# Output of a DFT surrogate for materials that may not exist

rhombohedral Mo₃Te₄(011̄2)/orthorhombic TaB(010)
functional: ML-r2SCAN+rVV10
remark: this method failed a lab check
separation work: 2.60 J/m^2

cubic Co₂FeAl(111)/tetragonal Li₂CN₂(101)
functional: ML-r2SCAN+rVV10
remark: this method failed a lab check
separation work: 1.09 J/m^2

cubic TiRu(110)/cubic C(100)
functional: ML-r2SCAN+rVV10
remark: this method failed a lab check
separation work: 5.19 J/m^2

hexagonal TaSi₂(101̄0)/orthorhombic InGaN₂(100) [wurtzite (11-20)]
functional: ML-r2SCAN+rVV10
remark: this method failed a lab check
separation work: 2.87 J/m^2